Estimated by a model fitted to DFT

{"formula": "wurtzite AlN", "sg": "P63mc", "case": "Mn on Al's site next to interstitial Cr", "xc": "estimated HSE06 hybrid DFT", "Eb (> 0 is attractive) for Mn_Al^{×} + Cr_i^{•} ⇌ (Mn_Al-Cr_i)^{•} [eV]": 1.58}
{"formula": "monoclinic HfO2", "case": "nearest-neighbor Fe_Hf–Co_i pair", "xc": "ML-estimated HSE06 hybrid DFT", "Eb (> 0 is attractive) for neutral defects [eV]": 4.24}
{"formula": "α-quartz SiO2", "case": "nearest-neighbor V_Si–F_i pair", "xc": "ML-HSE06 hybrid DFT", "Eb (> 0 is attractive) for V_Si′′ + F_i′ ⇌ (V_Si-F_i)′′′ [eV]": 0.16}
{"formula": "4H-SiC", "case": "nearest-neighbor B_Si–Mg_Si pair", "xc": "estimated HSE06 hybrid DFT", "Eb (> 0 is attractive) for neutral defects [eV]": 0.89}
{"formula": "diamond cubic Si", "sg": "Fd-3m", "case": "I on Si's site next to Mg on Si's site", "xc": "ML-estimated HSE06 hybrid DFT", "Eb (> 0 is attractive) for p-type limit, EF = Ev [eV]": 2.13}
{"formula": "ordered Hf0.5Zr0.5O2", "sg": "Pc", "case": "nearest-neighbor Al_Hf–Mn_Hf pair, an ordered alloy", "xc": "estimated HSE06 hybrid DFT", "Eb (> 0 is attractive) for Al_Hf^{×} + Mn_Hf^{•} ⇌ (Al_Hf-Mn_Hf)^{•} [eV]": 0.49}
{"formula": "alpha-quartz GeO2", "sg": "P3121", "case": "Hf on Ge's site next to interstitial K", "xc": "estimated HSE06 hybrid DFT", "Eb (> 0 is attractive) for Hf_Ge^{×} + K_i′ ⇌ (Hf_Ge-K_i)′ [eV]": 0.41}
{"formula": "InGaZnO4", "sg": "P2/m", "case": "As on Ga's site next to interstitial H, an ordered alloy", "xc": "ML-predicted HSE06 hybrid DFT", "Eb (> 0 is attractive) for As_Ga^{••} + H_i^{•} ⇌ (As_Ga-H_i)^{•••} [eV]": -0.61}
{"formula": "C", "sg": "Fd-3m", "case": "S on C's site next to interstitial Li", "xc": "estimated HSE06 hybrid DFT", "Eb (> 0 is attractive) for S_C^{×} + Li_i^{•} ⇌ (S_C-Li_i)^{•} [eV]": 1.78}
{"formula": "sapphire (Al2O3)", "case": "nearest-neighbor Ca_Al–In_Al pair", "xc": "surrogate HSE06 hybrid DFT", "Eb (> 0 is attractive) for neutral defects [eV]": 0.15}
{"formula": "GaN", "case": "nearest-neighbor Be_Ga–Se_N pair", "xc": "ML-HSE06 hybrid DFT", "Eb (> 0 is attractive) for n-type limit, EF = Ec [eV]": 1.24}